Q: What does ML-HSE06 give for ZnNi2Ti3(PO4)6 (R3, no. 146)?
A: The estimated band gap is 4.13 eV.

Task: estimate the ML-DD-r2SCANH with spin-orbit coupling result for ScTe5 (P-1).
Answer: estimated band gap 0.55 eV